Estimates for ideal, clean interfaces

{"formula": "Fe(110) in contact with C49-type TiSi2(111)", "xc": "estimated r²SCAN+rVV10", "remark": "this method has passed no lab check, and failed one on pairs that react", "ideal work of separation (W_sep) [J/m^2]": 4}
{"formula": "Mo2GaC(0001) (P63/mmc)/CeO2(110) (Fm-3m)", "xc": "estimated r²SCAN+rVV10", "remark": "this method failed a lab check: work of separation", "separation work [J/m^2]": 2.7}
{"formula": "Hf(0001) in contact with HfC(001)", "xc": "estimated r²SCAN+rVV10", "remark": "this method has passed no lab check, and failed one on pairs that react", "ideal work of separation (W_sep) [J/m^2]": 3.1}
{"formula": "MoP2(111) (Cmc21)/Au2O3(100) (Fdd2)", "xc": "estimated r²SCAN+rVV10", "remark": "this method failed a lab check: work of separation", "separation work [J/m^2]": 2.7}
{"formula": "Mg(10-11) (P63/mmc)/Tm2O2S(0001) (P-3m1)", "xc": "estimated r²SCAN+rVV10", "remark": "this method failed a lab check: work of separation", "separation work [J/m^2]": 1.4}
{"formula": "Fm-3m Fe3Al(100) on P-3m1 BaMg2Bi2(0001)", "xc": "estimated r²SCAN+rVV10", "remark": "this method failed a lab check: work of separation", "separation work [J/m^2]": 1.5}
{"formula": "ThGe(100) (Fm-3m)/YZn(100) (Pm-3m)", "xc": "estimated r²SCAN+rVV10", "separation work [J/m^2]": 2.1}
{"formula": "Zn(0001) in contact with C-terminated Ti3AlC(111)", "xc": "estimated r²SCAN+rVV10", "remark": "this method has passed no lab check, and failed one on pairs that react", "ideal work of separation (W_sep) [J/m^2]": 2.2}
{"formula": "BN(100) (F-43m)/BaNiF6(10-10) (R-3m)", "xc": "estimated r²SCAN+rVV10", "separation work [J/m^2]": 2.8}
{"formula": "TaN(10-11) (P-6m2)/NiSb2(010) (Pnnm)", "xc": "estimated r²SCAN+rVV10", "separation work [J/m^2]": 2.6}
{"formula": "YMg(111) (Pm-3m)/SrMg2Sb2(10-11) (P-3m1)", "xc": "estimated r²SCAN+rVV10", "remark": "this method failed a lab check: work of separation", "separation work [J/m^2]": 1.2}
{"formula": "P4/mmm FeNi(100) on P-3m1 Ta2C(10-10)", "xc": "estimated r²SCAN+rVV10", "separation work [J/m^2]": 5.4}
{"formula": "Pnma Co2Si(100) on I4/m Nb5Se4(110)", "xc": "estimated r²SCAN+rVV10", "separation work [J/m^2]": 2.6}
{"formula": "TiSe(10-10) (P63/mmc)/Si2CN4(100) (Aea2)", "xc": "estimated r²SCAN+rVV10", "remark": "this method failed a lab check: work of separation", "separation work [J/m^2]": 1.2}
{"formula": "AgMg(110) on Zr-ended Zr2SnC(0001) (211 MAX structure)", "xc": "estimated r²SCAN+rVV10", "remark": "this method has passed no lab check, and failed one on pairs that react", "ideal work of separation (W_sep) [J/m^2]": 2.7}
{"formula": "P63/mmc Cd(0001) on P63/mmc Lu(10-11)", "xc": "estimated r²SCAN+rVV10", "separation work [J/m^2]": 2.1}